Estimates, from a fitted model

For each compound: ML-estimated melting point [K]; ML-estimated maximum zone-centre phonon frequency [cm⁻¹]; ML-estimated Debye temperature θ_D [K]
Sn2Sb (Fd-3m, no. 227) = 582, 120, 190
MgFeRh = 1370, 300, 340
K3BiCl6 = 763, 250, 170
CuCeP2Se6 = 1126, 470, 190
ZnNi2 = 1315, 290, 390
HfSb = 1971, 200, 250
Re3Si7 (Im-3m) = 1916, 440, 510
VRh8 = 1956, 250, 470
Ba4Tb = 983, 96, 110
MgCdRu3W = 1699, 310, 310
BeSnSb2 = 929, 500, 280
Rb2HoFeB2O7 = 1415, 1200, 390
Pr2CoS3 = 1705, 330, 290
CoTa5 = 2142, 230, 250
MnCo = 1772, 250, 470
Rb2SrGa4As2O13 = 1456, 940, 370
NbLa = 1449, 160, 170
Gd2Si17 = 1233, 470, 470
Cs3H6Nd = 843, 1100, 170
GeC = 2030, 770, 740
Cs9Ce2Mg2Cl19 = 943, 290, 170
InCuSn2S6 = 1052, 360, 250
Hg3S = 576, 240, 94
Dy2SeO6 = 1848, 860, 400